Ta4Se6N12S (I-43m); ML-r²SCAN; largest squared electromechanical coupling factor for thickness-shear vibration: 1 %
C24H30N6O6Se2 (P-1); ML-r2SCAN+rVV10; DOS effective mass md* of the conduction band: 7 m₀
GeBe13 (Fm-3c); ML-r²SCAN; Poisson's ratio σ: 0.13
Y5Ir4Fe (P4/mmm); ML-r²SCAN; unscreened plasma energy (minimum over polarisation directions): 3.2 eV
CsCeSe4 (P4/nbm), at 300 K; ML-r2SCAN+rVV10; percentage contribution of four-phonon processes to the scattering of heat-carrying phonons: 8
Sr2Ca3Zr2Ti3Se15 (Ibam); ML-r2SCAN+rVV10 and r2SCAN; dimensionless Fröhlich hole–phonon coupling constant: 1.5
Ta2Nb3VMo4 (Cmcm); ML-r²SCAN; R at λ = 633 nm: 59 %
Sr2LaBeO5 (Pnma); ML-r²SCAN (remark: probably metallic, and in good metals electrons carry most of the heat); κph,min: 1.1 W/m-K
C10H10MgTaO3 (C2); ML-r2SCAN+rVV10 shifted to the HSE06 gap; predicted optical absorption onset relative to Eg: 0.05 eV
Cs2Rb4Ti3O9 (P3m1), evaluated at temperature T = 300 K; ML-r²SCAN; median lifetime of heat-carrying phonons: 3.2 ps
Sc6TeO12 (R-3), evaluated at temperature T = 300 K; ML-r²SCAN; lattice contribution to the thermal conductivity: 7 W/m-K
OsClBr3 (P-1); ML-r2SCAN+rVV10; binding energy per atom relative to free atoms (SOC included): 3.0 eV per atom